Estimated by a model fitted to DFT

Within ML-estimated HSE06 hybrid DFT, the Ta_Ga–Sn_Ga center in beta-gallium sesquioxide is found to have a binding energy (positive if they attract) (between neutral defects) of 0.04 eV.
Within ML-predicted HSE06 hybrid DFT, I on O's site next to interstitial Co in monoclinic HfO2 (space group P21/c) is found to have a binding energy (positive if they attract) (I_O(+1) + Co_i(+3) → I_O–Co_i(+4)) of -0.28 eV.
Interstitial vanadium complexed with a Ge substitutional in diamond cubic elemental silicon was studied in ML-estimated HSE06 hybrid DFT, where its binding energy (positive if they attract) (between neutral defects) equals 0.03 eV.
Within ML-HSE06 hybrid DFT, the Ti_Si–Pt_C center in 4H-carborundum (space group P63mc) is found to have a binding energy (positive if they attract) (between neutral defects) of 0.99 eV.
The Se_N–Mg_B center in hexagonal boron nitride was studied in surrogate HSE06 hybrid DFT, where its binding energy (positive if they attract) (Mg_B(0) + Se_N(+1) → Mg_B–Se_N(+1)) equals 1.42 eV.
Within estimated HSE06 hybrid DFT, the P_Ti–Li_Ti center in anatase titanium(IV) oxide is found to have a binding energy (positive if they attract) (Li_Ti(-3) + P_Ti(+1) → Li_Ti–P_Ti(-2)) of 0.69 eV.
Within surrogate HSE06 hybrid DFT, N on F's site next to O on F's site in CaF2 (space group Fm-3m) is found to have a binding energy (positive if they attract) (Fermi level at mid-gap) of 0.61 eV.
The Sr_W–Sn_W center in 2H-tungsten(IV) sulfide (space group P63/mmc) was studied in ML-predicted HSE06 hybrid DFT, where its binding energy (positive if they attract) (Fermi level at mid-gap) equals 0.17 eV.
The O_i–Ca_Al center in alpha-aluminum(III) oxide was studied in estimated HSE06 hybrid DFT, where its binding energy (positive if they attract) (between neutral defects) equals 1.56 eV.
Within ML-HSE06 hybrid DFT, the Lu_Ti–Fe_Ti center in tetragonal strontium titanium trioxide is found to have a binding energy (positive if they attract) (Fe_Ti(+1) + Lu_Ti(-1) → Fe_Ti–Lu_Ti(0)) of 0.03 eV.
Within estimated HSE06 hybrid DFT, the Fe_i–F_As center in zinc-blende gallium monoarsenide (space group F-43m) is found to have a binding energy (positive if they attract) (F_As(0) + Fe_i(0) + e⁻ → F_As–Fe_i(-1)) of 1.05 eV.
Within ML-estimated HSE06 hybrid DFT, F on O's site next to Mg on Si's site in Si2N2O (space group Cmc21) is found to have a binding energy (positive if they attract) (between neutral defects) of 5.51 eV.
Within ML-HSE06 hybrid DFT, the Sc_Mg–O_Mg center in magnesium monoxide (MgO) (space group Fm-3m) is found to have a binding energy (positive if they attract) (Fermi level at mid-gap) of 0.61 eV.
F on O's site next to Mo on Y's site in cubic Y2O3 (space group Ia-3) was studied in surrogate HSE06 hybrid DFT, where its binding energy (positive if they attract) (F_O(-1) + Mo_Y(-2) → F_O–Mo_Y(-3)) equals 0.52 eV.
Ag on Ge's site next to W on Ge's site in α-quartz GeO2 (space group P3121) was studied in surrogate HSE06 hybrid DFT, where its binding energy (positive if they attract) (Ag_Ge(-1) + W_Ge(+1) → Ag_Ge–W_Ge(0)) equals 3 eV.
Within ML-predicted HSE06 hybrid DFT, the N_O–As_In center in bixbyite diindium trioxide (space group Ia-3) is found to have a binding energy (positive if they attract) (As_In(+2) + N_O(+2) → As_In–N_O(+4)) of -0.08 eV.
The H_i–Fe_Sn center in rutile tin(IV) oxide (space group P42/mnm) was studied in ML-estimated HSE06 hybrid DFT, where its binding energy (positive if they attract) (Fe_Sn(0) + H_i(+1) → Fe_Sn–H_i(+1)) equals 0.23 eV.
The F_i–Si_C center in cubic diamond (carbon) was studied in ML-HSE06 hybrid DFT, where its binding energy (positive if they attract) (Fermi level at mid-gap) equals -0.22 eV.
Within estimated HSE06 hybrid DFT, the F_i–S_N center in alpha-gallium mononitride is found to have a binding energy (positive if they attract) (S_N(+1) + F_i(-1) → S_N–F_i(0)) of 0.67 eV.
Mg on Sc's site next to interstitial Cu in cubic Sc2O3 (space group Ia-3) was studied in ML-estimated HSE06 hybrid DFT, where its binding energy (positive if they attract) (between neutral defects) equals 5.05 eV.
Within ML-predicted HSE06 hybrid DFT, the P_Hf–Al_Si center in hafnon (hafnium(IV) silicate) is found to have a binding energy (positive if they attract) (Al_Si(-1) + P_Hf(-3) → Al_Si–P_Hf(-4)) of -0.7 eV.
The Vac_Zn–Be_Zn center in wurtzite zinc monoxide (space group P63mc) was studied in ML-predicted HSE06 hybrid DFT, where its binding energy (positive if they attract) (Fermi level at the conduction band's bottom) equals 0.18 eV.
Hf on Zn's site next to Lu on Zn's site in InGaZnO4 (space group P2/m) (an ordered alloy) was studied in estimated HSE06 hybrid DFT, where its binding energy (positive if they attract) (Hf_Zn(+2) + Lu_Zn(+1) → Hf_Zn–Lu_Zn(+3)) equals -0.43 eV.
The Si_Se–Sb_W center in 2H-tungsten(IV) selenide was studied in surrogate HSE06 hybrid DFT, where its binding energy (positive if they attract) (Fermi level at the valence band's top) equals 0.45 eV.
Within ML-HSE06 hybrid DFT, interstitial Fe next to interstitial N in ZnTe (space group F-43m) is found to have a binding energy (positive if they attract) (Fe_i(+1) + N_i(0) → Fe_i–N_i(+1)) of 1.08 eV.
Within ML-predicted HSE06 hybrid DFT, the Li_i–Sb_Si center in alpha-quartz silicon(IV) oxide is found to have a binding energy (positive if they attract) (Sb_Si(-1) + Li_i(-1) → Sb_Si–Li_i(-2)) of 1.03 eV.
Within surrogate HSE06 hybrid DFT, the Fe_Sn–Fe_Sn center in romarchite (tin(II) oxide) is found to have a binding energy (positive if they attract) (Fe_Sn(+1) + Fe_Sn(+1) → Fe_Sn–Fe_Sn(+2)) of 0.07 eV.
The Y_Zr–Cu_Zr center in monoclinic zirconium(IV) oxide (space group P21/c) was studied in ML-estimated HSE06 hybrid DFT, where its binding energy (positive if they attract) (between neutral defects) equals 1.15 eV.
Within estimated HSE06 hybrid DFT, the Fe_i–As_Si center in β-trisilicon tetranitride (space group P63/m) is found to have a binding energy (positive if they attract) (Fermi level at the conduction band's bottom) of 0.65 eV.
The Ge_Hf–Al_Hf center in ordered Hf0.5Zr0.5O2 (space group Pc) (ordered alloy structure) was studied in ML-predicted HSE06 hybrid DFT, where its binding energy (positive if they attract) (Al_Hf(-1) + Ge_Hf(0) → Al_Hf–Ge_Hf(-1)) equals 0.37 eV.
Within ML-estimated HSE06 hybrid DFT, the Ta_Cu–Mg_Cu center in red copper oxide (Cu2O) (space group Pn-3m) is found to have a binding energy (positive if they attract) (Mg_Cu(0) + Ta_Cu(+1) → Mg_Cu–Ta_Cu(+1)) of 0.8 eV.
The Te_Ge–Mg_Ge center in germanium-I was studied in ML-predicted HSE06 hybrid DFT, where its binding energy (positive if they attract) (Mg_Ge(-2) + Te_Ge(+2) → Mg_Ge–Te_Ge(0)) equals 1.54 eV.